Formula; Symmetry; Functional; Remark; top zone-centre optical mode [cm⁻¹]
NiSTiO6; P42nm; ML-r²SCAN+U; without LO-TO splitting; 964
K2SiH5F; I4mm; ML-r²SCAN; without LO-TO splitting; 1932
SrAg2Ge2; I4/mmm; ML-r²SCAN; without LO-TO splitting; 222
Hf3Mn3Zn2N2; Pm; ML-r²SCAN; without LO-TO splitting; 571
RbDyZnSe3; Cmcm; ML-r²SCAN+rVV10; without LO-TO splitting; 232
Cu2MnHfS4; Pna21; ML-r²SCAN+rVV10; without LO-TO splitting; 378
Zn3Cu3SeS2Br3; C2/c; ML-r²SCAN+rVV10; without LO-TO splitting; 341
Mg3SrAl8O16; P63mc; ML-r²SCAN; without LO-TO splitting; 867
Bi2CdO4; P-1; ML-r²SCAN; without LO-TO splitting; 605
Zr2AlC; R3m; ML-r²SCAN; without LO-TO splitting; 570
Li2GeS3; C2/c; ML-r²SCAN; without LO-TO splitting; 403
Na2V(SO4)F3; P-1; ML-r²SCAN+U; without LO-TO splitting; 1169